Machine-learning estimates, not calculations

formula & method & remark & ideal work of separation [J/m2] \\
\hline
NaCl (100) covered by AlGaAs$_2$ (001) [zincblende (100)] & estimated r2SCAN+rVV10 & - & 0.38 \\
monoclinic Ga$_2$O$_3$ (100) covered by LaZn (100) & estimated r2SCAN+rVV10 & this method failed a lab check: work of separation & 1.67 \\